Surrogate-model predictions

{"formula": "o-hafnium(IV) oxide", "sg": "Pca21", "case": "tantalum–nickel complex (Ta_{Hf}–Ni_{i})", "xc": "ML-estimated HSE06", "remark": "shallow levels aren't counted", "(5−/4−) CTL above the VBM [eV]": 5.64}